Learned estimates of DFT results for known or invented materials.

Q: What does ML-r2SCAN+U+rVV10 give for MnTl2Br3Cl3 (Cmc21)?
A: The mean electron mass is 1.71 m_e.